Output of a DFT surrogate for known or invented materials (not simulated directly)

Q: What does ML-r2SCAN with HSE06's shift give for a-S$_{0.43}$As$_{0.22}$Sb$_{0.2}$Ge$_{0.15}$ (remark: a learned potential made the glass; this method failed a lab check)?
A: The estimated optical band gap E$_{g}$ from the Tauc plot is 1.13 eV.

Task: estimate the ML-r2SCAN with HSE06's shift result for a-Zr$_{0.41}$Ta$_{0.29}$Si$_{0.18}$Mg$_{0.12}$O$_{x}$ (remark: a learned potential made the glass; this method failed a lab check).
Answer: estimated optical band gap E$_{g}$ from the Tauc plot 5.03 eV

Task: estimate the ML-r2SCAN with HSE06's shift result for a-Ge$_{0.49}$Se$_{0.46}$In$_{0.05}$ (remark: a learned potential made the glass; this method failed a lab check).
Answer: estimated optical band gap E$_{g}$ from the Tauc plot 0.63 eV

Task: estimate the ML-r2SCAN with HSE06's shift result for a-P$_{0.84}$Si$_{0.16}$O$_{x}$ (remark: a learned potential made the glass; this method failed a lab check).
Answer: estimated optical band gap E$_{g}$ from the Tauc plot 7.36 eV

Task: estimate the ML-r2SCAN with HSE06's shift result for amorphous Ge36As23S31Se10 (remark: a learned potential made the glass; this method failed a lab check).
Answer: estimated optical band gap E$_{g}$ from the Tauc plot 1.09 eV

Q: What does ML-r2SCAN with HSE06's shift give for a-Si$_{0.53}$Ge$_{0.42}$B$_{0.05}$O$_{x}$ (remark: a learned potential made the glass; this method failed a lab check)?
A: The estimated optical band gap E$_{g}$ from the Tauc plot is 5.78 eV.

Task: estimate the ML-r2SCAN with HSE06's shift result for a-Te$_{0.48}$Ge$_{0.4}$Se$_{0.12}$ (remark: a learned potential made the glass; this method failed a lab check).
Answer: estimated optical band gap E$_{g}$ from the Tauc plot 0.49 eV

Q: What does ML-r2SCAN with HSE06's shift give for a-Te$_{0.86}$Si$_{0.08}$Sb$_{0.06}$ (remark: a learned potential made the glass; this method failed a lab check)?
A: The estimated optical band gap E$_{g}$ from the Tauc plot is 0.60 eV.

Task: estimate the ML-r2SCAN with HSE06's shift result for amorphous Si90Fe10 oxynitride with 20% N (remark: a learned potential made the glass; this method failed a lab check).
Answer: estimated optical band gap E$_{g}$ from the Tauc plot 4.64 eV

Q: What does ML-r2SCAN with HSE06's shift give for amorphous Si52Ba48 oxide (remark: a learned potential made the glass; this method failed a lab check)?
A: The estimated optical band gap E$_{g}$ from the Tauc plot is 5.83 eV.

Q: What does ML-r2SCAN with HSE06's shift give for amorphous Mg89Ba11 oxide (remark: a learned potential made the glass; this method failed a lab check)?
A: The estimated optical band gap E$_{g}$ from the Tauc plot is 4.29 eV.

Q: What does ML-r2SCAN with HSE06's shift give for a-Y$_{0.75}$Si$_{0.25}$O$_{x}$ (remark: a learned potential made the glass; this method failed a lab check)?
A: The estimated optical band gap E$_{g}$ from the Tauc plot is 5.70 eV.

Q: What does ML-r2SCAN with HSE06's shift give for amorphous Sb70Zn19W6Zr5 oxide (remark: a learned potential made the glass; this method failed a lab check)?
A: The estimated optical band gap E$_{g}$ from the Tauc plot is 3.14 eV.

Task: estimate the ML-r2SCAN with HSE06's shift result for amorphous germanium-tellurium-sulfur (30 at.% Ge, 40 at.% Te and 30 at.% S) (remark: a learned potential made the glass; this method failed a lab check).
Answer: estimated optical band gap E$_{g}$ from the Tauc plot 0.81 eV

Q: What does ML-r2SCAN with HSE06's shift give for a-TeGeO$_{x}$ (Te:Ge = 56:44) (remark: a learned potential made the glass; this method failed a lab check)?
A: The estimated optical band gap E$_{g}$ from the Tauc plot is 3.85 eV.

Q: What does ML-r2SCAN with HSE06's shift give for amorphous scandium boron oxynitride (Sc$_{0.54}$B$_{0.46}$O$_{0.734}$N$_{0.51}$) (remark: a learned potential made the glass; this method failed a lab check)?
A: The estimated optical band gap E$_{g}$ from the Tauc plot is 4.08 eV.